Estimates from a network trained on simulations for known or invented materials (not calculations)

At the ML-r2SCAN level, Ti13Sn8N7 in R-3m shows a bulk modulus of 131 GPa.

According to ML-r²SCAN with HSE06 band edges, the ErPt2/3C-SiC (110) contact (remark: this method failed a lab check; 4f levels left out) has an electron barrier of 0.73 eV.

According to ML-HSE06, Ti3ZrO8 in P4332, cubic has an electronic permittivity of 5.09.

According to ML-r2SCAN, Th5Ni2(001) in C2/c, monoclinic has a surface energy of 1.26 J/m2.

At the ML-r2SCAN level, RaGa2GeS6 in P1, triclinic shows an electronic permittivity by r2SCAN of 5.18.

At the ML-r²SCAN+rVV10 with HSE06 band edges level, MoS2 monolayer contacted by Cu3Au (111) (remark: this method failed a lab check) shows an electron barrier of 0.50 eV.

According to ML-r²SCAN+rVV10, CsRb2VTe4 in Pnma has a hole mass of 1.43 m_e.

At the ML-r2SCAN level, Ba2SrGe6O12Br2 in P-3, trigonal shows a static dielectric constant of 10.6.